Estimates, from a fitted model

Each compound, then its ML-estimated Debye characteristic temperature [K]
orthorhombic Sc2Pt4Ni5 (Pbam), 310
cubic V0.2Ti0.8 (Im-3m), 280
Nb2S5, 290
AgLaSe2, 210
CrBi2.9As0.1Rh, 120
La4Sn5B10Ir6Rh10, 330
F-43m Li4ErAg, 220
InP0.3Sb0.7, 220